Estimated by a model fitted to DFT

According to ML-predicted r2SCAN+rVV10, I4/mmm Mn2Au(110) grown on R-3c iridium trifluoride (0001) (remark: this method failed a lab check: work of separation) has an interface separation energy of 3.16 J/m2.
At the ML-predicted r2SCAN+rVV10 level, I4/mcm ditungsten boride (101) grown on P6_3/mmc rhenium(10-10) shows an interface separation energy of 6.21 J/m2.
At the ML-predicted r2SCAN+rVV10 level, P6_3/mcm Hf5Al3N(10-10) grown on I4_1/a barium molybdate (001) (remark: this method failed a lab check: work of separation) shows an interface separation energy of 1.01 J/m2.
According to ML-predicted r2SCAN+rVV10, Pm-3m ThRh3(110) grown on Pm-3m strontium titanate (110) (remark: this method failed a lab check: work of separation) has an interface separation energy of 2.13 J/m2.
According to ML-predicted r2SCAN+rVV10, I4_1/amd zirconium silicate (100) grown on Fm-3m sodium oxide (111) has an interface separation energy of 0.5 J/m2.
At the ML-predicted r2SCAN+rVV10 level, Pm-3m TbMg(110) grown on Pmc2_1 InGaN2(100) [wurtzite (11-20)] (remark: this method failed a lab check: work of separation) shows an interface separation energy of 2.63 J/m2.
At the ML-predicted r2SCAN+rVV10 level, C2/m tantalum ditelluride (20-1) grown on Pm-3m tetrairon nitride (111) shows an interface separation energy of 1.69 J/m2.
According to ML-predicted r2SCAN+rVV10, I4/mcm Hf2Ge(101) grown on P6_3/mmc chromium aluminum carbide (10-10) has an interface separation energy of 2.62 J/m2.
According to ML-predicted r2SCAN+rVV10, Pa-3 copper disulfide (100) grown on Fm-3m holmium monosulfide (100) has an interface separation energy of 1.64 J/m2.
At the ML-predicted r2SCAN+rVV10 level, Pm-3m Ti3InN(110) grown on Im-3m niobium(111) shows an interface separation energy of 4.62 J/m2.
According to ML-predicted r2SCAN+rVV10, Fm-3m Pt(110) on Pnma LaYO3(100) (remark: this method failed a lab check: work of separation) has an interface separation energy of 1.9 J/m2.
According to ML-predicted r2SCAN+rVV10, Fm-3m lanthanum(110) grown on Im-3m Ir3Ge7(110) has an interface separation energy of 3.1 J/m2.
At the ML-predicted r2SCAN+rVV10 level, P4_132 Ta3Al2C(110) grown on Fm-3m calcium(100) shows an interface separation energy of 2.33 J/m2.
At the ML-predicted r2SCAN+rVV10 level, I-42d silver gallium telluride (110) grown on F-43m ScNiBi(110) shows an interface separation energy of 1.65 J/m2.
At the ML-predicted r2SCAN+rVV10 level, I-43d Cu15Si4(110) grown on Fm-3m iridium(110) shows an interface separation energy of 4.69 J/m2.
At the ML-predicted r2SCAN+rVV10 level, Li(110) on TiC(110) (rock salt structure) (remark: this method has passed no lab check, and failed one on pairs that react) shows a work of interfacial separation per unit area of 2.57 J/m2.
At the ML-predicted r2SCAN+rVV10 level, I4/mmm TaNi2(001) grown on F-43m NdPdBi(100) (remark: this method failed a lab check: work of separation) shows an interface separation energy of 2.63 J/m2.
According to ML-predicted r2SCAN+rVV10, Fd-3m PrPt2(100) on Fd-3m MgAl2O4(100) (remark: this method failed a lab check: work of separation) has an interface separation energy of 2.91 J/m2.
According to ML-predicted r2SCAN+rVV10, an aluminum(111)/magnesium diboride (10−11) stack (remark: this method has passed no lab check, and failed one on pairs that react) has a work of interfacial separation per unit area of 2.09 J/m2.
At the ML-predicted r2SCAN+rVV10 level, Im-3m sodium(110) grown on Fddd silver selenate (111) (remark: this method failed a lab check: work of separation) shows an interface separation energy of 1.38 J/m2.
According to ML-predicted r2SCAN+rVV10, P6/mmm yttrium diboride (10-10) grown on P6_3/mmc InGaO3(10-10) (remark: this method failed a lab check: work of separation) has an interface separation energy of 2.79 J/m2.
At the ML-predicted r2SCAN+rVV10 level, Fd-3m NdMg2(111) on P63mc GaN(10-10) (remark: this method failed a lab check: work of separation) shows an interface separation energy of 2.71 J/m2.
At the ML-predicted r2SCAN+rVV10 level, P6/mmm BaAg5(10-10) grown on Pbcn divanadium carbide (111) shows an interface separation energy of 2.36 J/m2.
According to ML-predicted r2SCAN+rVV10, P6_3/mmc PtSn(10-10) grown on P-6m2 tungsten carbide (10-10) has an interface separation energy of 1.95 J/m2.